Estimates for ideal, clean interfaces

| Compound | Functional | Remark | Result |
|---|---|---|---|
| film of cubic Cu3NbS4 (100) on rock-salt MgO (100) | ML-estimated r2SCAN+rVV10 | - | work of separation (WoS) 0.67 J m⁻² |
| film of monoclinic NbTe2 (10-1) on cubic ScPt3 (100) | ML-estimated r2SCAN+rVV10 | - | work of separation (WoS) 1.59 J m⁻² |
| film of hexagonal WC (11-20) on fcc Pb (110) | ML-estimated r2SCAN+rVV10 | - | work of separation (WoS) 2.22 J m⁻² |
| I41/amd Zr9S2(101) on Cmcm CaTi2O4(001) | ML-estimated r2SCAN+rVV10 | - | work of separation (WoS) 2.44 J m⁻² |
| film of cubic CoGa (110) on fcc Ag (100) | ML-estimated r2SCAN+rVV10 | - | work of separation (WoS) 2.35 J m⁻² |
| film of α-Ga (111) on β′-NbRu (101) | ML-estimated r2SCAN+rVV10 | - | work of separation (WoS) 3.09 J m⁻² |
| I4/mmm VNi3(101) on I-4 Ti3Ge(110) | ML-estimated r2SCAN+rVV10 | - | work of separation (WoS) 4.42 J m⁻² |
| Ca (001)/Sn-terminated Zr2SnC (0001) interface | ML-estimated r2SCAN+rVV10 | this method has passed no lab check, and failed one on pairs that react | interfacial cleavage energy 2.3 J m⁻² |
| film of cubic SrMg (110) on hcp Lu (10-11) | ML-estimated r2SCAN+rVV10 | - | work of separation (WoS) 1.54 J m⁻² |
| Imm2 Cu2GeTe3(010) on I-42m Cu2ZnGeS4(110) | ML-estimated r2SCAN+rVV10 | this method failed a lab check: work of separation | work of separation (WoS) 0.69 J m⁻² |
| P63/mmc WSe2(0001) on Cccm SrGa2Te4(010) | ML-estimated r2SCAN+rVV10 | - | work of separation (WoS) 0.3 J m⁻² |
| film of monoclinic CuAl (10-1) on hexagonal Mg (10-10) | ML-estimated r2SCAN+rVV10 | - | work of separation (WoS) 1.86 J m⁻² |
| film of cubic BeSe (110) on orthorhombic AlGaN2 (100) [wurtzite (11-20)] | ML-estimated r2SCAN+rVV10 | - | work of separation (WoS) 0.75 J m⁻² |
| film of hexagonal Ta4AlC3 (0001) on tetragonal YB4 (100) | ML-estimated r2SCAN+rVV10 | - | work of separation (WoS) 2.95 J m⁻² |
| P-421m BaS3(100) on R-3m BaTiF6(11-20) | ML-estimated r2SCAN+rVV10 | - | work of separation (WoS) 0.35 J m⁻² |
| film of trigonal Ti6O (0001) on half-Heusler HoNiSb (110) | ML-estimated r2SCAN+rVV10 | this method failed a lab check: work of separation | work of separation (WoS) 3 J m⁻² |
| film of cubic RuAl (100) on tetragonal BaS3 (100) | ML-estimated r2SCAN+rVV10 | this method failed a lab check: work of separation | work of separation (WoS) 3.51 J m⁻² |
| film of A15 Nb3Au (110) on hexagonal Mn5Ge3 (10-10) | ML-estimated r2SCAN+rVV10 | - | work of separation (WoS) 3.95 J m⁻² |
| film of monoclinic NbTe2 (20-1) on cubic ZrRu (110) | ML-estimated r2SCAN+rVV10 | - | work of separation (WoS) 2 J m⁻² |
| Pm-3m Ca3BiN(110) on P-4m2 AlGaAs2(112) [zincblende (110)] | ML-estimated r2SCAN+rVV10 | - | work of separation (WoS) 0.81 J m⁻² |
| film of cubic Ta3Al2C (110) on trigonal SiTe2 (0001) | ML-estimated r2SCAN+rVV10 | - | work of separation (WoS) 2.42 J m⁻² |
| Pnma Ca2GeO4(010) on Pnnm RuP2(001) | ML-estimated r2SCAN+rVV10 | - | work of separation (WoS) 1.39 J m⁻² |
| film of cubic PbS (110) on cubic CuI (110) | ML-estimated r2SCAN+rVV10 | - | work of separation (WoS) 0.74 J m⁻² |
| CuAu(101) on Ga2O3(11−20) (corundum structure) | ML-estimated r2SCAN+rVV10 | this method failed a lab check: a work of adhesion's change between two substrates | interfacial cleavage energy 1.34 J m⁻² |